Estimated by a model fitted to DFT

| Crystal | Theory | Remark | Work of separation [J/m²] |
|---|---|---|---|
| Y3Ge4(001) with a Mg(0001) overlayer | ML-predicted r2SCAN+rVV10 | - | 1.39 |
| IrP3(100) with an InS(100) overlayer | ML-predicted r2SCAN+rVV10 | - | 0.48 |
| InP(110) with an YB6(111) overlayer | ML-predicted r2SCAN+rVV10 | this method failed a lab check: work of separation | 0.94 |
| SrSnO3(010) with a NiO(100) overlayer | ML-predicted r2SCAN+rVV10 | - | 2.39 |
| NdPt2(110) with a TiIr3(110) overlayer | ML-predicted r2SCAN+rVV10 | - | 4.57 |
| P4/mcc NbTe4(100) on Fm-3m TiN(100) | ML-predicted r2SCAN+rVV10 | - | 0.88 |
| ThTe(110) with an YbPd(110) overlayer | ML-predicted r2SCAN+rVV10 | - | 1.8 |
| CaSe(100) with a KF(100) overlayer | ML-predicted r2SCAN+rVV10 | - | 0.37 |
| Zr2InN(0001) with a Pt2Si(101) overlayer | ML-predicted r2SCAN+rVV10 | - | 4.31 |
| Cs2PbCl6(100) with an Ag(100) overlayer | ML-predicted r2SCAN+rVV10 | this method failed a lab check: work of separation | 0.32 |
| ScTaO4(110) with a LaMg3(100) overlayer | ML-predicted r2SCAN+rVV10 | this method failed a lab check: work of separation | 1.44 |
| Pm-3m SrMg(110) on Pm-3m ScPt(111) | ML-predicted r2SCAN+rVV10 | - | 2.31 |
| BaZrN2(001) with a Ti3Al(10-10) overlayer | ML-predicted r2SCAN+rVV10 | this method failed a lab check: work of separation | 1.15 |
| K3P(10-10) with a GaAs(110) overlayer | ML-predicted r2SCAN+rVV10 | - | 0.49 |
| Imma BaAg2(112) on I4/mmm MoSi2(101) | ML-predicted r2SCAN+rVV10 | - | 2.16 |
| HoTl(111) with a Mo2GaC(0001) overlayer | ML-predicted r2SCAN+rVV10 | - | 3.34 |
| Mo5Si3(101) with a PdCoO2(0001) overlayer | ML-predicted r2SCAN+rVV10 | - | 5.46 |
| ThCl4(001) with a ScAl3(100) overlayer | ML-predicted r2SCAN+rVV10 | this method failed a lab check: work of separation | 0.63 |
| ScSi(010) with a Zr3Te(101) overlayer | ML-predicted r2SCAN+rVV10 | - | 2.04 |
| V3Sb(110) with a Ni3B(001) overlayer | ML-predicted r2SCAN+rVV10 | - | 5.7 |
| Pm-3m ZrRh3(110) on P-6m2 TaN(10-11) | ML-predicted r2SCAN+rVV10 | - | 5.01 |
| Pm-3m YPd3(111) on Fm-3m Au(110) | ML-predicted r2SCAN+rVV10 | - | 2.76 |
| P41212 SiO2(001) on R-3c IrF3(10-14) | ML-predicted r2SCAN+rVV10 | - | 2.54 |
| LaYO3(100) with a Ti4O5(101) overlayer | ML-predicted r2SCAN+rVV10 | this method failed a lab check: work of separation | 2.04 |
| cubic ZnS(100) with a Cu(111) overlayer | ML-predicted r2SCAN+rVV10 | this method failed a lab check: work of separation | 1.39 |
| ScPtSb(110) with a SiGe(110) overlayer | ML-predicted r2SCAN+rVV10 | - | 1.97 |
| Nb2B3(010) with a V5Si3(110) overlayer | ML-predicted r2SCAN+rVV10 | - | 5.16 |
| Co2Si(101) with a Ho(10-10) overlayer | ML-predicted r2SCAN+rVV10 | - | 4.04 |
| In(101) bonded to baddeleyite-type HfO2(001) | ML-predicted r2SCAN+rVV10 | this method failed a lab check: a work of adhesion's change between two substrates | 0.66 |
| Fm-3m ErSb(100) on I-4 Ni3P(110) | ML-predicted r2SCAN+rVV10 | - | 1.85 |
| P4/mmm NbIr(110) on Pnma TiB(210) | ML-predicted r2SCAN+rVV10 | - | 4.95 |
| monoclinic Ga2O3(100) with a Ba2CaWO6(001) overlayer | ML-predicted r2SCAN+rVV10 | - | 1.48 |